Surrogate-model predictions

diamond-cubic carbon, migration of the Fe interstitial, neutral by ML-predicted r²SCAN -> migration barrier 1.28 eV
fcc gold, diffusion of Au-site Se via Au vacancies by surrogate r²SCAN -> migration barrier 0.33 eV
orthorhombic nickel monosilicide, diffusion of Si-site La via Si vacancies by surrogate r²SCAN -> migration barrier 2.22 eV
Al2O3 (C2/m), Mo migration by the interstitial mechanism, θ-phase, charge +6 by ML-estimated r²SCAN -> migration barrier 2.66 eV
rock-salt magnesia, migration of the Cr interstitial, +2 charge state by ML-predicted r²SCAN -> migration barrier 0.94 eV
zinc-blende cadmium telluride, diffusion of Cd-site C via Cd vacancies, neutral by ML-r²SCAN -> migration barrier 2.32 eV
SnO (P4/nmm), In migration by the interstitial mechanism, tetragonal, charge +3 by ML-estimated r²SCAN -> migration barrier 0.83 eV
rutile titania, migration of the Mn interstitial, +3 charge state by estimated HSE06 -> migration barrier 1.05 eV
polar orthorhombic hafnia, migration of the Y interstitial, +3 charge state by ML-estimated r²SCAN -> migration barrier 2.5 eV
wurtzite zinc(II) oxide, migration of the Mo interstitial, neutral by ML-predicted r²SCAN -> migration barrier 1.18 eV
WSe2 (P63/mmc), Sc migration by the interstitial mechanism, bulk 2H, charge +1 by surrogate HSE06 -> migration barrier 1.51 eV
β-silicon nitride, migration of the Ta interstitial, +1 charge state by surrogate r²SCAN -> migration barrier 0.95 eV
InGaAs2 (P-4m2), Sn migration by the interstitial mechanism, ordered zinc-blende, charge +4 by ML-estimated r²SCAN -> migration barrier 1.43 eV
monoclinic zirconium dioxide, migration of the B interstitial, +1 charge state by ML-predicted r²SCAN -> migration barrier 1.23 eV
zinc-blende gallium(III) phosphide, migration of the Ge interstitial, neutral by ML-estimated r²SCAN -> migration barrier 0.78 eV
SiC (F-43m), In migration by the vacancy mechanism, 3C, on C's site, paired with a vacancy of C, charge -1 by estimated HSE06 -> migration barrier 5.92 eV